Sb(0001)/SrMoO4(112) (scheelite type) interface; ML-r2SCAN+rVV10 (remark: this method failed a lab check); work of separation 0.33 J/m²
Pd(001)/Sr-terminated SrVO3(001) (cubic perovskite type) interface; ML-r2SCAN+rVV10 (remark: this method failed a lab check); work of separation 1.43 J/m²
Pd(111) on HfO2(111) (baddeleyite structure); ML-r2SCAN+rVV10 (remark: this method failed a lab check); work of separation 1.29 J/m²
CoAl(110)/Nb2O5(111) (B-type pentoxide type) interface; ML-r2SCAN+rVV10 (remark: this method failed a lab check); work of separation 1.27 J/m²
Os(0001)/CaCO3(10−14) (calcite type) interface; ML-r2SCAN+rVV10 (remark: this method failed a lab check); work of separation 0.81 J/m²
Sr(111) on Li-ended LiAlO2(101) (γ-LiAlO2 structure); ML-r2SCAN+rVV10 (remark: this method failed a lab check); work of separation 0.76 J/m²
Y(0001)/MoSi2(101) (molybdenum disilicide type) interface; ML-r2SCAN+rVV10 (remark: this method failed a lab check); work of separation 3.57 J/m²
Ir(001)/LaInO3(001) (orthorhombic perovskite type) interface; ML-r2SCAN+rVV10 (remark: this method failed a lab check); work of separation 2.36 J/m²
NiAl(110)/AlF3(01−12) (rhombohedral trifluoride type) interface; ML-r2SCAN+rVV10 (remark: this method failed a lab check); work of separation 0.41 J/m²
Ag(001)/Nb-terminated Nb2AlC(0001) (211 MAX type) interface; ML-r2SCAN+rVV10 (remark: this method failed a lab check); work of separation 3.26 J/m²
Sn(100)/LaB6(111) (calcium hexaboride type) interface; ML-r2SCAN+rVV10 (remark: this method failed a lab check); work of separation 0.94 J/m²
Zn(0001)/BaF2(111) (fluorite type) interface; ML-r2SCAN+rVV10 (remark: this method failed a lab check); work of separation 0.39 J/m²
Rh(111)/TaN-terminated Ta2N(−12−11) (ε-Fe2N type) interface; ML-r2SCAN+rVV10 (remark: this method failed a lab check); work of separation 5.09 J/m²
Ta(110)/Ta-terminated Ta2N(10−11) (ε-Fe2N type) interface; ML-r2SCAN+rVV10 (remark: this method failed a lab check); work of separation 4.75 J/m²
In(101)/KBr(001) (rock salt type) interface; ML-r2SCAN+rVV10 (remark: this method failed a lab check); work of separation 0.27 J/m²
Au(001)/LiF(110) (rock salt type) interface; ML-r2SCAN+rVV10 (remark: this method failed a lab check); work of separation 0.51 J/m²